Properties predicted by machine learning for materials that may not exist

ML-r2SCAN with hybrid band edges predicts that amorphous Ga0.8Nb0.2O1.7 on GaN (remark: a learned potential made the glass; this method failed a lab check) has an electron barrier of 1.00 eV.

an ML model of a dielectric-dependent hybrid+SOC gives the junction between CaSn₀.₅Ti₀.₅O₃ and LaAl₀.₂₅Sc₀.₇₅O₃ on a (001) LaGa₀.₅Y₀.₅O₃ substrate (remark: this method failed a lab check) an electron barrier from the first layer into the second of 1.67 eV.